Estimates, from a fitted model

Columns: ML-estimated elastic constant C44 [GPa]; ML-estimated volume per atom [Å^3]; ML-estimated coefficient of thermal conductivity [W/(m K)]
Li6TmMoN5 is 52 10.82 3.74
In2Mg2Si2O9 is 69 11.08 5.0
InB2Mo5 is 130 13.54 21.9
Zr2Os is 56 19.69 20.9
Lu0.99Nb0.01 is 28 29.5 13.1
Ga3Eu is 42 21.4 10.9
Cr4H3Pd3C5 is 67 9.19 11.3
Al0.3Pt3.7 (Pm-3m, cubic) is 80 14.91 41.3